Calculated results with some random noise added

## monoclinic ZrO2, La on Zr's site next to Sr on Zr's site
approximate HSE06 results
remark: the host may rearrange around La_Zr–Sr_Zr(0); the host may rearrange around Sr_Zr(0)
association energy for La_Zr(0) + Sr_Zr(0) → La_Zr–Sr_Zr(0): 0.7 eV

## wurtzite AlN, Si on Al's site next to Zr on Al's site
approximate HSE06 results
pair binding energy (Si_Al(+1) + Zr_Al(-1) → Si_Al–Zr_Al(0)): 0.41 eV

## sapphire (Al2O3), Cl on the O sublattice with F on the O sublattice as its nearest neighbour
approximate HSE06 results
binding energy of the +2 complex: 0.01 eV

## β-Ga2O3, F_O-S_O pair
approximate HSE06 results
fixed-charge binding energy for F_O(+1) + S_O(+2) → F_O–S_O(+3): -0.74 eV

## CuAu-I ordered InGaAs2, Ga monovacancy and the Si-on-Ga substitution side by side, an ordered alloy
approximate HSE06 results
remark: Si_Ga–v_Ga can rearrange into a lower defect; v_Ga can rearrange into a lower defect
binding energy (positive if they attract) (between neutral defects): 1.3 eV

## rhombohedral LaAlO3, F on O's site next to N on O's site
approximate HSE06 results
remark: the host may rearrange around F_O–N_O(+3)
transition level above valence band (+4/+3): 1.08 eV

## bixbyite Y2O3, Ca_Y-Ge_Y complex
approximate HSE06 results
remark: some electrons of Ca_Y–Ge_Y(-3) may be the host's own; some electrons of Ca_Y–Ge_Y(-4) may be the host's own
-3/-4 thermodynamic level (from VBM): 5.69 eV

## quartz-type GeO2, N_O-Y_Ge complex
approximate HSE06 results
remark: N_O–Y_Ge can rearrange into a lower defect; the host may rearrange around N_O–Y_Ge(+1); Y_Ge can rearrange into a lower defect
reaction energy gain for N_O(+1) + Y_Ge(0) → N_O–Y_Ge(+1): 2.55 eV